Estimates for ideal, clean interfaces

Formula & Theory & Remark & Ideal work of separation [J m-2] \\
\hline
molybdenum (111) (Im-3m)/rubidium telluride (111) (Fm-3m) stack & estimated r2SCAN+rVV10 & this method failed a lab check: work of separation & 0.8 \\
NbRu (101) (P4/mmm)/molybdenum ditelluride (001) (P21/m) stack & estimated r2SCAN+rVV10 & - & 1.8 \\
hafnium (0001) (P63/mmc)/Ba2ZnN2 (001) (I4/mmm) stack & estimated r2SCAN+rVV10 & this method failed a lab check: work of separation & 1.5 \\
Fm-3m TbTe(100) on P42/mnm V8N(110) & estimated r2SCAN+rVV10 & - & 2.2 \\
tantalum carbide (100) (Fm-3m)/CaCd2Sb2 (10-11) (P-3m1) stack & estimated r2SCAN+rVV10 & this method failed a lab check: work of separation & 0.8 \\
yttrium dodecaboride (100) (Fm-3m)/bismuth vanadate (010) (C2/c) stack & estimated r2SCAN+rVV10 & this method failed a lab check: work of separation & 2.3 \\
Fm-3m Co(111) on P63/m Si3N4(10-10) & estimated r2SCAN+rVV10 & this method failed a lab check: work of separation & 2.4 \\
zirconium (10-11) (P63/mmc)/lanthanum (0001) (P63/mmc) stack & estimated r2SCAN+rVV10 & - & 2.4 \\
Mo3B2 (100) (P4/mbm)/cesium germanium iodide (11-20) (R3m) stack & estimated r2SCAN+rVV10 & this method failed a lab check: work of separation & 1.8 \\
Pm-3m ZrIr3(100) on Cm InGa3N4(010) [wurtzite (11-20)] & estimated r2SCAN+rVV10 & this method failed a lab check: work of separation & 3.9 \\
pentatitanium trisilicide (0001) (P63/mcm)/zirconium disulfide (0001) (P-3m1) stack & estimated r2SCAN+rVV10 & this method failed a lab check: work of separation & 2.1 \\
P63/mmc Cr2AlC(0001) on R-3 ZnSnF6(01-12) & estimated r2SCAN+rVV10 & this method failed a lab check: work of separation & 1 \\
TiTc (111) (Pm-3m)/Y5Si3 (0001) (P63/mcm) stack & estimated r2SCAN+rVV10 & - & 3.6 \\
Pnma PtSi(011) on Fm-3m ThP(100) & estimated r2SCAN+rVV10 & - & 1.8 \\
Pnma Pt3Ge2(001) on R-3m Bi4Se3(0001) & estimated r2SCAN+rVV10 & - & 0.8 \\
PrHg (110) (Pm-3m)/silver oxide (110) (Pn-3m) stack & estimated r2SCAN+rVV10 & this method failed a lab check: work of separation & 3.8 \\
molybdenum dioxide (001) (P42/mnm)/Ga2AsP (001) (P-4m2) [zincblende (100)] stack & estimated r2SCAN+rVV10 & this method failed a lab check: work of separation & 1.1 \\
hafnium diboride (0001) (P6/mmm)/PdCoO2 (01-12) (R-3m) stack & estimated r2SCAN+rVV10 & - & 4.4 \\
Co2AlSi2 (01-11) (P-3m1)/AlGaN2 (010) (Pmc21) [wurtzite (10-10)] stack & estimated r2SCAN+rVV10 & this method failed a lab check: work of separation & 2 \\
molybdenum monocarbide (10-10) (P-6m2)/nickel monoaluminide (110) (Pm-3m) stack & estimated r2SCAN+rVV10 & - & 4 \\
gallium (010) on top of MnP-type nickel germanide (011) & estimated r2SCAN+rVV10 & this method has passed no lab check, and failed one on pairs that react & 2 \\
rhenium (0001) on top of MnP-type nickel germanide (011) & estimated r2SCAN+rVV10 & this method has passed no lab check, and failed one on pairs that react & 2.9 \\
zirconium diboride (0001) (P6/mmm)/zirconium monotelluride (10-11) (P-6m2) stack & estimated r2SCAN+rVV10 & - & 3.8 \\
Pm-3n Cr3Si(100) on Fm-3m K2S(111) & estimated r2SCAN+rVV10 & this method failed a lab check: work of separation & 0.9 \\